crystal; space group; case; functional; remark; result
(0001) rhombohedral W3TiSrSi8N16 surface; R3m, No. 160; -; ML-DFT (r2SCAN); -; r²SCAN adsorption energy of H2O -0.83 eV
Si72H23N5 glass (ρ = 1.777 g/cm³); -; -; ML-r²SCAN+rVV10; a learned potential made the glass; Young's modulus E 58 GPa
orthorhombic CaV2O10Na2; Fdd2, No. 43; at 300 kelvin; ML-r²SCAN+U; -; isotopically pure κ_ph 1.08 W m-1 K-1
tetragonal NiZr4Ge; P4/mcc, No. 124; -; ML-DFT (r2SCAN); -; plasma energy 2.75 eV
monoclinic NdNa3Cl6; P2_1/c, No. 14; -; ML-r²SCAN+rVV10; -; effective hole mass 5.2 m_0
Ti3C2Cl2/monolayer α-In2Se3 (tetrahedral In down) junction; -; -; ML-r²SCAN+rVV10; -; W_ad (unrelaxed) 0.22 J m-2
Ge(111)/LiAlGe(110) interface; -; -; ML-r²SCAN+rVV10; this method failed a lab check; work of separation per unit area 1.76 J m-2
SrAuScTe3; P21/m; Sc vacancy; ML-r²SCAN+rVV10 with HSE06 band edges; further charges may be stable; acceptor ionization energy (0/-) 0.00 eV